# Estimates from a network trained on simulations for materials that may not exist

Pd(111) on Zr-ended CaZrO3(010) (orthorhombic perovskite structure) by ML-r²SCAN+rVV10 (remark: this method failed a lab check) → interfacial cleavage energy 1.50 J/m²
CuZn(110)/N-terminated ditantalum nitride (0001) interface by ML-r²SCAN+rVV10 (remark: this method failed a lab check) → interfacial cleavage energy 1.69 J/m²
CuZn(110)/Zr-terminated calcium zirconate (010) interface by ML-r²SCAN+rVV10 (remark: this method failed a lab check) → interfacial cleavage energy 1.04 J/m²
Cu(111) on Mo2C(111) (ζ-Fe2N structure) by ML-r²SCAN+rVV10 (remark: this method failed a lab check) → interfacial cleavage energy 3.10 J/m²
zirconium(0001)/ditantalum silicide (101) interface by ML-r²SCAN+rVV10 (remark: this method failed a lab check) → interfacial cleavage energy 4.22 J/m²
titanium aluminide (101)/beryllium oxide (10−10) interface by ML-r²SCAN+rVV10 (remark: this method failed a lab check) → interfacial cleavage energy 0.81 J/m²
Ru(0001) on Al-ended Ti3AlC2(0001) (312 MAX structure) by ML-r²SCAN+rVV10 (remark: this method failed a lab check) → interfacial cleavage energy 4.61 J/m²
Rh(111) on TaSi2(11−21) (C40 structure) by ML-r²SCAN+rVV10 (remark: this method failed a lab check) → interfacial cleavage energy 5.09 J/m²
AgMg(110)/lithium oxide (111) interface by ML-r²SCAN+rVV10 (remark: this method failed a lab check) → interfacial cleavage energy 0.44 J/m²
silver(111)/zinc blende-structured silicon carbide (110) interface by ML-r²SCAN+rVV10 (remark: this method failed a lab check) → interfacial cleavage energy 1.87 J/m²
gallium(010)/molybdenum dioxide (100) interface by ML-r²SCAN+rVV10 (remark: this method failed a lab check) → interfacial cleavage energy 1.24 J/m²
CuPd(110) on Ta2B(101) (CuAl2 structure) by ML-r²SCAN+rVV10 (remark: this method failed a lab check) → interfacial cleavage energy 4.39 J/m²
scandium(0001)/lithium chloride (001) interface by ML-r²SCAN+rVV10 (remark: this method failed a lab check) → interfacial cleavage energy 0.47 J/m²
lithium(110)/polar orthorhombic hafnia-structured zirconia(110) interface by ML-r²SCAN+rVV10 (remark: this method failed a lab check) → interfacial cleavage energy 1.64 J/m²
rhenium(0001)/strontium molybdate (112) interface by ML-r²SCAN+rVV10 (remark: this method failed a lab check) → interfacial cleavage energy 1.04 J/m²
Ir(111) on Ta-ended Ta2N(10−11) (ε-Fe2N structure) by ML-r²SCAN+rVV10 (remark: this method failed a lab check) → interfacial cleavage energy 5.80 J/m²
platinum(001)/quartz-structured germanium dioxide (0001) interface by ML-r²SCAN+rVV10 (remark: this method failed a lab check) → interfacial cleavage energy 0.46 J/m²
Ta(110) on TiC(001) (rock salt structure) by ML-r²SCAN+rVV10 (remark: this method failed a lab check) → interfacial cleavage energy 3.99 J/m²
CuAu(101)/molybdenum disilicide (110) interface by ML-r²SCAN+rVV10 (remark: this method failed a lab check) → interfacial cleavage energy 2.74 J/m²
cobalt aluminide (110)/tungsten dioxide (100) interface by ML-r²SCAN+rVV10 (remark: this method failed a lab check) → interfacial cleavage energy 2.04 J/m²
magnesium(0001)/B-terminated ditungsten boride (001) interface by ML-r²SCAN+rVV10 (remark: this method failed a lab check) → interfacial cleavage energy 2.44 J/m²
CuAu(101) on Sn-ended Zr2SnC(0001) (211 MAX structure) by ML-r²SCAN+rVV10 (remark: this method failed a lab check) → interfacial cleavage energy 2.37 J/m²
copper(111)/gallium phosphate (01−12) interface by ML-r²SCAN+rVV10 (remark: this method failed a lab check) → interfacial cleavage energy 0.87 J/m²
cobalt(0001)/pentamolybdenum trisilicide (101) interface by ML-r²SCAN+rVV10 (remark: this method failed a lab check) → interfacial cleavage energy 4.25 J/m²
TiAl(101) on RhSi(110) (FeSi structure) by ML-r²SCAN+rVV10 (remark: this method failed a lab check) → interfacial cleavage energy 3.33 J/m²
CuZn(110)/Mg-terminated magnesium diboride (0001) interface by ML-r²SCAN+rVV10 (remark: this method failed a lab check) → interfacial cleavage energy 2.51 J/m²
scandium(0001)/Sn-terminated strontium stannate (010) interface by ML-r²SCAN+rVV10 (remark: this method failed a lab check) → interfacial cleavage energy 4.84 J/m²
Co(0001) on Ta2O5(110) (B-type pentoxide structure) by ML-r²SCAN+rVV10 (remark: this method failed a lab check) → interfacial cleavage energy 1.30 J/m²
nickel monoaluminide (110)/lanthanum phosphate (001) interface by ML-r²SCAN+rVV10 (remark: this method failed a lab check) → interfacial cleavage energy 0.72 J/m²
nickel(001)/magnesium tungstate (−111) interface by ML-r²SCAN+rVV10 (remark: this method failed a lab check) → interfacial cleavage energy 1.29 J/m²
Pd(111) on MgO(001) (rock salt structure) by ML-r²SCAN+rVV10 (remark: this method failed a lab check) → interfacial cleavage energy 1.03 J/m²
calcium(111)/BaO-terminated barium zirconate (001) interface by ML-r²SCAN+rVV10 (remark: this method failed a lab check) → interfacial cleavage energy 0.79 J/m²